Estimates, from a fitted model

Columns: ML-estimated Debye temperature [kelvin]; ML-estimated melting point [K]; ML-estimated volume per atom [Å³ per atom]; ML-estimated thermal conductivity [W m⁻¹ K⁻¹]; ML-estimated incompressibility [GPa]
AgCd2GaSe4 (I-42m, No. 121) | 189, 1200, 26.1, 1.32, 51
copper strontium tin selenide | 218, 1100, 25.1, 0.86, 42.8
tristrontium diantimonide | 198, 1700, 36.7, 1.31, 34.6
Gd0.25Y0.75Ni2B2C | 479, 2000, 11.09, 21.9, 181
MgO0.125Pd1.125Sb | 275, 1300, 19.84, 27.3, 89
HNiC | 497, 920, 7.55, 25.3, 119
Si2.28B0.72Mo5 | 527, 2400, 13.52, 18.1, 260
K0.05Na0.95OsO3 | 460, 1500, 11.26, 6.4, 149
Ta0.96Au0.04 | 263, 2800, 18.05, 27.8, 205
NaRh2Si2 | 369, 1600, 15.67, 32.6, 110
HgGeTe3 | 148, 760, 31.4, 0.51, 30.1
SnCu0.72Ni1.28 | 307, 1100, 14.51, 46.9, 127
SmGeIr | 279, 1900, 19.25, 5.5, 135
PrGe2Ir2 | 272, 2000, 17.94, 15.7, 153
LaIn1.68Ge0.32 | 215, 1400, 27.3, 3.66, 61
MnSb6Ag3C6 | 185, 790, 21.7, 3.48, 39.1
Ta2V3Si (P63/mmc, No. 194) | 405, 2300, 14.71, 13.6, 204
ZrCr6Si6 | 661, 1800, 12.92, 5.8, 162
Ca3CuPtO6 | 403, 1800, 12.31, 1.93, 121
Dy2Rh15S15 | 334, 1500, 15.88, 3.99, 152
K2LiPS4 | 243, 950, 24.4, 1.18, 21.5
Ir0.77Sn0.23O2 | 445, 1700, 10.96, 38.5, 276
Rh0.9Se0.1Te2 | 242, 1300, 22.8, 8.2, 100
NbNGaVZr | 410, 1900, 14.37, 10.5, 175